Estimates from a network trained on simulations for real and hypothetical materials (not first-principles results):

Cr<sub>3</sub>Pt<sub>2</sub>Rh<sub>15</sub> intermetallic (space group No. 12) was studied in ML-r2SCAN, where its plasma frequency equals 4.50 eV.
BaLaNiCu (space group R3m) was studied in ML-r²SCAN+rVV10, where its plasma frequency equals 2.80 eV.
La<sub>7</sub>AgAs<sub>2</sub>P<sub>6</sub>Pd<sub>9</sub> (space group No. 38) was studied in ML-r2SCAN, where its plasma frequency equals 1.95 eV.
TmCd<sub>2</sub>Tl intermetallic (space group No. 155) was studied in ML-r²SCAN, from the Fermi surface, where its mean plasma frequency equals 4.42 eV.
Within ML-r²SCAN, from the Fermi surface, Ti<sub>2</sub>Co<sub>3</sub>Si (titanium cobalt silicide) (space group No. 194) is found to have a mean plasma frequency of 3.24 eV.
BaRu2O8 (space group C2/m) was studied in ML-r2SCAN, where its plasma frequency equals 0.79 eV.
Within ML-r2SCAN, Y<sub>2</sub>Al<sub>4</sub>In<sub>3</sub>Pt<sub>15</sub> intermetallic (space group No. 115) is found to have a plasma frequency of 3.25 eV.
Zr3V4Fe2 (space group P-1) was studied in ML-r2SCAN, where its plasma frequency equals 2.59 eV.
Ce<sub>12</sub>U<sub>3</sub>CuO<sub>31</sub> (cerium uranium copper oxide) (space group No. 187) was studied in ML-r²SCAN+U, where its plasma frequency equals 0.27 eV.
VRhIrPd intermetallic (space group No. 216) was studied in ML-r2SCAN, where its plasma frequency equals 4.51 eV.
Y10U2V2SeS13 (space group Cm) was studied in ML-r²SCAN+rVV10, where its plasma frequency equals 1.42 eV.
Within ML-r2SCAN, Ca<sub>2</sub>Ga<sub>5</sub>As<sub>9</sub>Pd<sub>2</sub> (space group No. 189) is found to have a plasma frequency of 2.37 eV.
Within ML-r2SCAN, In<sub>4</sub>Sn<sub>2</sub>BiPd<sub>2</sub> intermetallic (space group No. 139) is found to have a plasma frequency of 5.81 eV.
Within ML-r2SCAN, Sc5RhAg4 (space group P4/mmm) is found to have a plasma frequency of 4.91 eV.
MgFe<sub>2</sub>P<sub>2</sub> (magnesium iron phosphide) (space group No. 139) was studied in ML-r2SCAN, where its plasma frequency equals 2.12 eV.
Within ML-r2SCAN, Sc4Mg3Co2 (space group P2/m) is found to have a plasma frequency of 2.47 eV.
Within ML-r2SCAN, La<sub>2</sub>YPt<sub>4</sub>Ge<sub>3</sub> (lanthanum yttrium platinum germanide) (space group No. 115) is found to have a plasma frequency of 3.35 eV.
ZrTa2Ni3 (space group P4/mmm) was studied in ML-r2SCAN, where its plasma frequency equals 5.00 eV.
Within ML-r2SCAN, Zr<sub>3</sub>Si<sub>2</sub> (zirconium silicide) (space group No. 127) is found to have a plasma frequency of 3.52 eV.
Zr3Al9Pt4Au8 (space group R-3) was studied in ML-r2SCAN, where its plasma frequency equals 2.83 eV.
Within ML-r2SCAN, MgCu2In4 (space group I4/mmm) is found to have a plasma frequency of 6.53 eV.
Within ML-r2SCAN, Mg<sub>5</sub>PdPt<sub>4</sub> intermetallic (space group No. 123) is found to have a plasma frequency of 6.39 eV.
Within ML-r²SCAN+U, Na<sub>3</sub>Pu<sub>6</sub>CrGaBr<sub>2</sub>F<sub>25</sub> (space group No. 2) is found to have a plasma frequency of 0.27 eV.
Within ML-r2SCAN, La5Rh2Ge5 (space group C2/m) is found to have a plasma frequency of 2.24 eV.